Estimated by a model fitted to DFT

With ML-r2SCAN+rVV10, we obtain for Ti (10-10) covered by W5Si3 (110) a work of separation of 4.8 J m⁻².